Surrogate-model predictions for materials that may not exist (not calculations):

α-Li₂O(111) covered by tetragonal MnO₂(100) by ML-r2SCAN+rVV10 with HSE06 band edges -> valence offset (film less substrate) -0.77 eV
MnMo [P2₁3] by ML-r²SCAN -> formation energy 0.12 eV per atom
InP₂ [P2₁/c], (100) surface plane by ML-r²SCAN -> ionization energy 4.62 eV
Sr₅Tl₅Sn₄Pt₂ [Cmcm] by ML-r²SCAN -> plasma frequency 2.45 eV
Fr₃AsSe₄ [Pnma] by ML-r2SCAN+rVV10 -> electron effective mass 0.87 electron masses
amorphous Si58Ba38Al4 oxide by ML-r2SCAN+rVV10 (remark: a learned potential made the glass) -> formation energy -3.17 eV/atom
LuCoB₄ [Pbam] by ML-r²SCAN -> predicted band gap 0.00 eV
amorphous InGeSe (atomic ratio In:Ge:Se = 6:52:42) by ML-r2SCAN+rVV10 (remark: a learned potential made the glass) -> Young's modulus 40.8 GPa
Co₂₄SiGe₇ [Pm] by ML-r²SCAN -> bulk modulus 190 GPa
InBS₂ [C2/c] by ML-r2SCAN+rVV10 -> bulk modulus 24.0 GPa
NiAgAsO₄ [Cmcm], (100) surface plane, from the bulk band edges by ML-HSE -> ionization energy 7.47 eV
amorphous FeSiP (atomic ratio Fe:Si:P = 57:18:25) by ML-r²SCAN (remark: a learned potential made the glass) -> formation energy -0.12 eV/atom
FeC₆H₂O₄N₂·2H₂O [P1̄], (100) surface plane, from the bulk band edges by ML-r2SCAN+rVV10 -> ionization energy 4.40 eV
amorphous SiTeS (atomic ratio Si:Te:S = 35:38:27) by ML-r²SCAN (remark: a learned potential made the glass) -> static dielectric constant 7.7
Ca3Al8Ga6Sn3N20 [P-6m2] by ML-HSE -> predicted band gap 2.28 eV
AlP/AlGaAs (Al fraction 0.3125) heterojunction (substrate: Ge(110)) by ML-HSE06 + spin-orbit coupling (remark: this method failed a lab check) -> hole barrier from the first layer into the second -0.78 eV
CsAu2Zn2 [I4/mmm] by ML-r²SCAN -> predicted band gap 0.00 eV
Zn₄TeS₃ [P1] by ML-r2SCAN+rVV10 -> predicted band gap 2.11 eV
NiHfO₃ [R3̄], interstitial Ni (Niᵢ) diffusion, ion charge: 2, path: the easiest by ML-r2SCAN+U on a learned potential's paths -> migration barrier 2.34 eV
Cu₂MnAg [Fm3̄m] by ML-GGA-PBEsol -> bulk modulus 135 GPa
NiAl(110)/V-terminated V₃Si(001) (A15 structure) stack by ML-r2SCAN+rVV10 (remark: this method failed a lab check) -> work of separation 3.57 J/m²
PdIn₂SiSe₆ [P3₁], (Pd_In + In_Pd) defect complex, charge: 0 by ML-r²SCAN -> energy to exchange two nearby atoms 1.35 eV
Hf₃Zn₃C [Fd3̄m] by ML-r²SCAN (remark: without LO-TO splitting) -> highest zone-center phonon 589 cm⁻¹
KNa₂InCl₆ [R3] by ML-r2SCAN+rVV10 -> electron effective mass 0.96 electron masses